Estimated by a model fitted to DFT

Task: estimate the estimated r²SCAN+rVV10 result for NaTl-type LiGa(110) deposited on hexagonal PtSn(10-11).
Answer: work of separation 2.22 J m-2

Q: What does estimated r²SCAN+rVV10 give for tetragonal titanium aluminide (101) deposited on rhombohedral Bi4Se3(0001)?
A: The work of separation is 1.88 J m-2.

Q: What does estimated r²SCAN+rVV10 give for hexagonal Mo2GaC(10-10) deposited on tetragonal magnesium fluoride (110) (remark: this method failed a lab check: work of separation)?
A: The work of separation is 0.54 J m-2.

Q: What does estimated r²SCAN+rVV10 give for tetragonal titanium aluminide (101) deposited on orthorhombic GeAsSe(001) (remark: this method failed a lab check: work of separation)?
A: The work of separation is 1.62 J m-2.

Task: estimate the estimated r²SCAN+rVV10 result for CrB-type nickel monoboride (010) deposited on cubic ScPtSb(110) (remark: this method failed a lab check: work of separation).
Answer: work of separation 2.11 J m-2

Q: What does estimated r²SCAN+rVV10 give for fcc silver(110) deposited on orthorhombic V2B3(111)?
A: The work of separation is 2.27 J m-2.

Task: estimate the estimated r²SCAN+rVV10 result for Ir(111) on NbN(110) (rock salt structure) (remark: this method has passed no lab check, and failed one on pairs that react).
Answer: work of separation 4.1 J m-2

Q: What does estimated r²SCAN+rVV10 give for tetragonal titanium aluminide (110) deposited on A15 trichromium silicide (100)?
A: The work of separation is 3.77 J m-2.

Q: What does estimated r²SCAN+rVV10 give for CsCl-type thorium monotelluride (111) deposited on cubic TbHg(110)?
A: The work of separation is 2.02 J m-2.

Task: estimate the estimated r²SCAN+rVV10 result for orthorhombic Cu2SnTe3(121) deposited on tetragonal iron platinum (101).
Answer: work of separation 1.95 J m-2

Q: What does estimated r²SCAN+rVV10 give for tetragonal niobium tetratelluride (100) deposited on antifluorite dirhodium phosphide (110)?
A: The work of separation is 1.21 J m-2.

Task: estimate the estimated r²SCAN+rVV10 result for tetragonal CuAu(110) deposited on orthorhombic LaAsTe(001) (remark: this method failed a lab check: work of separation).
Answer: work of separation 1.43 J m-2

Task: estimate the estimated r²SCAN+rVV10 result for P63/mmc Ti3AlC2(0001) on R3m InSe(0001) (remark: this method failed a lab check: work of separation).
Answer: work of separation 2.34 J m-2

Q: What does estimated r²SCAN+rVV10 give for cubic SrTl(111) deposited on hexagonal Pt2Si3(0001)?
A: The work of separation is 1.75 J m-2.

Task: estimate the estimated r²SCAN+rVV10 result for P63/mmc Ti(10-10) on Fm-3m Ag(100).
Answer: work of separation 3.04 J m-2

Q: What does estimated r²SCAN+rVV10 give for hcp lutetium(0001) deposited on trigonal InSiTe3(0001) (remark: this method failed a lab check: work of separation)?
A: The work of separation is 1.81 J m-2.

Task: estimate the estimated r²SCAN+rVV10 result for cubic HfRu(110) deposited on cubic MgPd(110).
Answer: work of separation 3.89 J m-2

Q: What does estimated r²SCAN+rVV10 give for cubic iron(100) deposited on bcc vanadium(100)?
A: The work of separation is 6.3 J m-2.

Q: What does estimated r²SCAN+rVV10 give for L12 ScRh3(100) deposited on cubic LaMg2(100)?
A: The work of separation is 3.9 J m-2.

Task: estimate the estimated r²SCAN+rVV10 result for Fm-3m VN(100) on P63mc GaN(10-10) (remark: this method failed a lab check: work of separation).
Answer: work of separation 1.59 J m-2

Q: What does estimated r²SCAN+rVV10 give for cubic scandium antimonide (100) deposited on hexagonal Zr5Si3(10-10)?
A: The work of separation is 2.29 J m-2.

Q: What does estimated r²SCAN+rVV10 give for L21 Co2FeAl(111) deposited on monoclinic PbTi3O7(001) (remark: this method failed a lab check: work of separation)?
A: The work of separation is 2.25 J m-2.

Task: estimate the estimated r²SCAN+rVV10 result for Re(0001) on TiB(101) (FeB structure) (remark: this method has passed no lab check, and failed one on pairs that react).
Answer: work of separation 4.54 J m-2

Q: What does estimated r²SCAN+rVV10 give for CsCl-type HoHg(100) deposited on trigonal silicon ditelluride (0001)?
A: The work of separation is 2.64 J m-2.